Q: What does ML-r²SCAN give for Ag₂AuSr₈ [#12]?
A: The formation energy from the elements is -0.2 eV/atom.